Estimates, from a fitted model

# ML-estimated elastic constant C11 [gigapascals]
Mg0.96Mn0.04H2O2, 156
Sm2Ti2Se7, 113
YbGe3, 131
CSi0.2Ge0.8, 404
LiSi2, 114
Na2V3Ga5O16, 162
Si0.7Mn0.3, 319
Sr2CuBiO6, 207
V0.93Mo0.07O2, 255
EuNi3I6Br3, 36.4
Yb2Sn2C3S3O10, 93
ordered Cs0.5Rb0.5Cl, 36.9
SrAs12W4, 206
Mo5OB2, 473
Mg0.99Mn0.01H2O2, 159
Ba2Co0.29Ta0.71O4, 172